Estimated by a model fitted to DFT

With ML-HSE06, we obtain for the V_Si defect directly beside Se substituting for N in sinoite (Si2N2O) (remark: shallow levels aren't counted) a transition level above valence band (-1/-2) of 3.68 eV.

With surrogate HSE06, we obtain for a single Lu atom replacing Hf adjacent to the Sn-on-Hf substitution in baddeleyite-type HfO2 (remark: shallow levels aren't counted) a +1/0 level relative to the VBM of 0.24 eV.

Calculations on a nearest-neighbor pair of the Ga vacancy and Y substituting for Ga in wurtzite GaN with estimated HSE06 (remark: shallow levels aren't counted) yield a E(-1/-2) − E_VBM of 1.8 eV.

With ML-HSE06, we obtain for the Li_Ti-S_O complex in anatase TiO2 (remark: shallow levels aren't counted) a (-1/-3) level measured from the valence band maximum of 2.7 eV.

Calculations on the Sc_Si substitutional defect as a nearest neighbour of the Cl-on-Si substitution in 4H-SiC with ML-HSE06 (remark: shallow levels aren't counted) yield a thermodynamic +1/0 level above the valence band of 1.64 eV.

With estimated HSE06, we obtain for Be on the Mo sublattice as a nearest neighbour of one As atom in place of a host S atom in molybdenite (MoS2) (P63/mmc) (remark: shallow levels aren't counted) a thermodynamic charge transition level (-2/-3) from the valence band of 1.2 eV.

With ML-HSE06, we obtain for Na replacing an In atom paired with Zn in place of one In atom in zinc-blende InP (remark: shallow levels aren't counted) a ε(-2/-3) − E_V of 0.85 eV.

With surrogate HSE06, we obtain for the 1NN complex of the Mn_C substitutional defect with the C vacancy in diamond (C) (remark: shallow levels aren't counted) a 0/-1 thermodynamic level (from VBM) of 2.38 eV.

Calculations on a complex of Nb substituting for Si and a Cu_i interstitial in α-quartz SiO2 with estimated HSE06 (remark: shallow levels aren't counted) yield a location of ε(+1/0) above the valence band edge of 4.39 eV.

With surrogate HSE06, we obtain for the nearest-neighbour configuration of B at a site normally held by Al and Ta on the Al sublattice in wurtzite AlN (P63mc) (remark: shallow levels aren't counted) a transition level above valence band (+2/+1) of 3.52 eV.

Calculations on C on Al's site next to W on Al's site in θ-Al2O3 with surrogate HSE06 (remark: shallow levels aren't counted) yield a transition level above valence band (0/-1) of 4.96 eV.

With ML-estimated HSE06, we obtain for the Li_Ga-Sn_Ga complex in zinc-blende GaAs (remark: shallow levels aren't counted) a 0/-1 level relative to the VBM of 0.05 eV.

Calculations on silver replacing a boron atom paired with silicon substituting for boron in bulk hexagonal BN with ML-predicted HSE06 (remark: shallow levels aren't counted) yield a transition level above valence band (+1/0) of 1.02 eV.

With ML-predicted HSE06, we obtain for a nearest-neighbor pair of Zn replacing a Ge atom and Si in place of one Ge atom in quartz-type GeO2 (remark: shallow levels aren't counted) a -1/-2 level, VBM-referenced of 2.57 eV.

With ML-estimated HSE06, we obtain for Ga at an O site paired with an extra, interstitial Mn atom in litharge-type SnO (remark: shallow levels aren't counted) a +1/0 level relative to the VBM of 0.6 eV.

Calculations on a pair made of Zr substituting for Hf and vanadium at an interstitial site in zircon-type hafnium silicate with ML-predicted HSE (remark: shallow levels aren't counted) yield an E(0/−) - E_VBM of 5.59 eV.